Estimated by a model fitted to DFT

| formula | space group | case | theory | remark | result |
|---|---|---|---|---|---|
| α-quartz SiO2 | - | interstitial K next to a Na atom at an interstitial site | estimated HSE06 | - | binding energy for K_i(-1) + Na_i(+1) → K_i–Na_i(0) 1.94 eV |
| hexagonal La2O3 | P-3m1 | complex of tungsten at a lanthanum site and a vacant oxygen site | ML-predicted HSE06 | - | energy gain upon W_La(+2) + v_O(+2) → W_La–v_O(+4) 0.05 eV |
| zinc-blende SiGe | F-43m | Ge_i-H_i complex, an ordered alloy | ML-HSE06 | shallow levels aren't counted | 0/-1 thermodynamic level (from VBM) 0.92 eV |
| baddeleyite-type HfO2 | - | nearest-neighbor pair of an extra, interstitial N atom and Cd replacing a Hf atom | ML-predicted HSE06 | - | binding energy (positive if they attract) (Cd_Hf(-2) + N_i(+1) → Cd_Hf–N_i(-1)) 1.22 eV |